Estimated by a model fitted to DFT

Compound; Space group; Case; Theory; Remark; Transition level above valence band (+2/0) [eV]
monoclinic hafnium oxide; P21/c, monoclinic; nearest-neighbor C_{O}–Be_{Hf} pair; surrogate hybrid DFT (HSE06); shallow levels aren't counted; 3.51